Rough figures, taken from calculations and perturbed at random

3C-SiC, vacancy of C next to a vacancy of Si / approximate HSE06 / transition level below conduction band (+1/0) 1.07 eV